Learned estimates of DFT results (not simulated directly):

ML-r²SCAN shifted to the HSE06 gap predicts that tetragonal MgIn2GeN4 [I-42m] has a refractive index at long wavelengths of 2.35.